# Approximate values from a learned model for possibly hypothetical materials

ML-r²SCAN run on Nb₂SiCO₉ (space group #12) (remark: without LO-TO splitting) finished: maximum zone-center phonon frequency (no LO-TO splitting) = 1556 cm^-1
ML-r²SCAN run on Ag₂TeO₄ (silver tellurate) (space group #227) (remark: without LO-TO splitting) finished: maximum zone-center phonon frequency (no LO-TO splitting) = 733 cm^-1